These calculated values have been blurred a little, so none is exact.

Applied to a Hf_Al-C_O pair in α-alumina (remark: C_O–Hf_Al(+7) may not be converged; C_O–Hf_Al(+5) may not be converged; the host may rearrange around C_O–Hf_Al(+5); the host may rearrange around C_O–Hf_Al(+7)), approximate DFT-r2SCAN gives the transition level above valence band (+7/+5) as about -0.4 eV.
Here the transition level above valence band (+2/+1) for a Si_B-As_B pair in cubic boron arsenide is given by approximate DFT-r2SCAN as 0.6 eV.
The predicted transition level above valence band (0/-1) for interstitial H in Cu2O (Pn-3m) (remark: the host may rearrange around H_i(-1)), using approximate DFT-r2SCAN, is about 0.7 eV.
The transition level above valence band (0/-1) that approximate DFT-HSE06 assigns to a Ca_Al-Be_Al pair in aluminum nitride is 0.74 eV.
Approximate DFT-r2SCAN | Sn on In's site next to interstitial F in bixbyite In2O3 (Ia-3) (remark: Sn_In–F_i(+1) is lower with its parts further apart) | transition level above valence band (+1/0) | about 0.29 eV
Checked the approximate PBE0 transition level above valence band (+1/0) for a V_O-Ga_Sn pair in rutile tin dioxide (P42/mnm, #136) (remark: at or just beyond a band edge in HSE06) and got 3.25 eV.
The short answer is that the approximate DFT-r2SCAN transition level above valence band (+2/+1) for a Ti_Ga-Sn_Ga pair in monoclinic gallium oxide is about 2.60 eV.
Q: What is the approximate DFT-HSE06 transition level above valence band (0/-1) for a S_O-Ga_Si pair in α-quartz silica (P3221, #154)? A: 2.8 eV.
The predicted transition level above valence band (+2/+1) for a N_O-F_O pair in c-indium oxide, using approximate DFT-r2SCAN, is 0.6 eV.
Entry for an Y_Al-Ti_Al pair in aluminum nitride: approximate PBE0 transition level above valence band (0/-1) = 4.95 eV.
The predicted transition level above valence band (+2/0) for a H_i-H_i pair in zinc oxide, using approximate DFT-HSE06, is 2.3 eV.
What does approximate DFT-HSE06 give for the transition level above valence band (-1/-2) of a Mg_Al-C_O pair in α-alumina (R-3c, #167)? 4.66 eV.
Here the transition level above valence band (-2/-3) for a V_Si-As_Si pair in 4H-silicon carbide (remark: As_Si–v_Si can rearrange into a lower defect) is given by approximate DFT-r2SCAN as 2.66 eV.
The approximate DFT-HSE06 value of the transition level above valence band (+2/+1) for a Mo_In-Ga_In pair in c-indium oxide is 2.3 eV.
In this work, the transition level above valence band (0/-1) for a V_S-Se_S pair in 2H-molybdenum disulfide (P63/mmc, #194) (remark: Se_S–v_S(-1) has its parts in two layers) at the approximate DFT-HSE06 level is 0.87 eV.
